Calculated results with some random noise added

formula  symmetry  system  theory  remark  result
c-Si  -  complex formed by gallium on a lattice site and hydrogen in an interstitial position  approximate DFT-HSE06  -  association energy (positive means attraction) for $\mathrm{Ga_{Si}}$′ + $\mathrm{H_{i}}^{•}$ → ($\mathrm{Ga_{Si}}$–$\mathrm{H_{i}}$)$^{×}$ 1.11 eV
bixbyite In2O3  Ia-3  vacancy of In next to a vacancy of O  approximate DFT-HSE06  the host may rearrange around v_In–v_O(+2)  association energy (positive means attraction) for $\mathrm{V_{In}}^{×}$ + $\mathrm{V_{O}}^{••}$ → ($\mathrm{V_{In}}$–$\mathrm{V_{O}}$)$^{••}$ 1.77 eV
fluorite-type CaF$_{2}$  -  interstitial bromine diffusion, charge state -1  approximate DFT-r2SCAN  -  migration energy in the (1 1 1) plane 0.15 eV
alpha-Al$_{2}$O$_{3}$  R$\bar{3}$c, No. 167  complex formed by a substitutional zirconium impurity at the aluminum site and hydrogen in an interstitial position  approximate DFT-HSE06  -  association energy (positive means attraction) for $\mathrm{Zr_{Al}}^{•}$ + $\mathrm{H_{i}}^{•}$ → ($\mathrm{Zr_{Al}}$–$\mathrm{H_{i}}$)$^{••}$ -0.12 eV
diamond-cubic Ge  -  gallium-vacancy complex  approximate DFT-HSE06  -  association energy (positive means attraction) for Fermi level at the valence band maximum 0.55 eV
orthorhombic N$_{2}$OSi$_{2}$  -  interstitial hafnium diffusion, charge state +2, unpaired electrons: 2  approximate DFT-r2SCAN  -  energy barrier for migration along [0 0 1] 1.13 eV
ZnS  F-43m  Ta migration by the interstitial mechanism, zinc-blende, charge +4, unpaired electrons: 1  approximate DFT-r2SCAN  In r2SCAN a form with the displaced host atom further from the guest, or the host further rearranged, lies up to 0.2 eV below the lowest compact form  migration barrier for 3D percolation 1.1 eV
cubic BAs  F-43m  Si on As's site next to Si on As's site  approximate DFT-HSE06  -  association energy (positive means attraction) for $\mathrm{Si_{As}}$′ + $\mathrm{Si_{As}}$′ → ($\mathrm{Si_{As}}$–$\mathrm{Si_{As}}$)′′ -0.19 eV
GaInO$_{4}$Zn  P2/m, No. 10  complex formed by fluorine in an interstitial position and hydrogen in an interstitial position, modeled as an ordered alloy  approximate DFT-HSE06  F_i–H_i(+2) is lower with its parts further apart; the host may rearrange around F_i–H_i(+2); F_i(+1) can rearrange into a lower defect; F_i can rearrange into a lower defect  association energy (positive means attraction) for $\mathrm{F_{i}}^{•}$ + $\mathrm{H_{i}}^{•}$ → ($\mathrm{F_{i}}$–$\mathrm{H_{i}}$)$^{••}$ 0.25 eV
h-BN  -  complex formed by a substitutional oxygen impurity at the nitrogen site and a boron vacancy  approximate DFT-HSE06  -  (0/−) defect level above the top of the valence band 2.22 eV
4H-CSi  P6$_{3}$mc, No. 186  complex formed by a silicon vacancy and fluorine in an interstitial position  approximate DFT-HSE06  v_Si–F_i can rearrange into a lower defect; v_Si can rearrange into a lower defect  association energy (positive means attraction) for neutral pair from neutral constituents 4.88 eV
wurtzite OZn  P6$_{3}$mc, No. 186  complex formed by a substitutional sodium impurity at the zinc site and a substitutional sulfur impurity at the oxygen site  approximate DFT-HSE06  a level of Na_Zn may be missing; the host may rearrange around S_O(+2)  association energy (positive means attraction) for $\mathrm{Na_{Zn}}$′ + $\mathrm{S_{O}}^{••}$ + 2 h⁺ → ($\mathrm{Na_{Zn}}$–$\mathrm{S_{O}}$)$^{•••}$ 3.27 eV
HfO2  Pca21  F on O's site next to N on O's site  approximate DFT-HSE06  the host may rearrange around F_O–N_O(+6); F_O–N_O(+6) may not be converged; the host may rearrange around N_O(+5); N_O(+5) may not be converged  association energy (positive means attraction) for $\mathrm{F_{O}}^{•}$ + $\mathrm{N_{O}}^{•••••}$ → ($\mathrm{F_{O}}$–$\mathrm{N_{O}}$)$^{••••••}$ -0.92 eV
HfZrO4  Pc  vacancy of O next to interstitial H, an ordered alloy  approximate DFT-HSE06  -  association energy (positive means attraction) for $\mathrm{V_{O}}^{••}$ + $\mathrm{H_{i}}^{•}$ → ($\mathrm{V_{O}}$–$\mathrm{H_{i}}$)$^{•••}$ -0.14 eV
cubic diamond (C)  -  complex formed by silicon on a lattice site and hydrogen in an interstitial position  approximate DFT-HSE06  Si_C–H_i(0) is lower with its parts further apart  (0/−) defect level above the top of the valence band 3.41 eV
Cu2O  Pn-3m  N migration by the interstitial mechanism, cuprite, charge +1, unpaired electrons: 2  approximate DFT-HSE06  -  migration barrier for 3D percolation 0.84 eV